Estimates for ideal, clean interfaces

* MoB₂(10-14)/Ni₂B(101): estimated r2SCAN+rVV10 interfacial work of separation 3.99 J/m²
* CdAs₂O₆(10-10)/polar orthorhombic ZrO₂(110): estimated r2SCAN+rVV10 interfacial work of separation 1.39 J/m²
* LaZn(110)/NbB₂(10-11): estimated r2SCAN+rVV10 interfacial work of separation 2.59 J/m²
* P4/mmm FePt(001) on I4/mmm ZrH2(101): estimated r2SCAN+rVV10 interfacial work of separation 3.77 J/m²
* Hf₅Ge₃(0001)/SrF₂(111): estimated r2SCAN+rVV10 (remark: this method failed a lab check: work of separation) interfacial work of separation 1 J/m²
* NbGa₃(101)/TiAl₃(001): estimated r2SCAN+rVV10 interfacial work of separation 3.14 J/m²
* PtGe₂(010)/Co₂B(110): estimated r2SCAN+rVV10 interfacial work of separation 3.48 J/m²
* Nb₃Se₄(11-20)/BaH₂(011): estimated r2SCAN+rVV10 (remark: this method failed a lab check: work of separation) interfacial work of separation 0.81 J/m²